Estimated by a model fitted to DFT

At the ML-predicted DFT-HSE06 level, a lithium substitutional on silicon paired with fluorine in an interstitial position in 4H-SiC (remark: shallow levels aren't counted) shows a transition level above valence band (-2/-4) of 2.95 eV.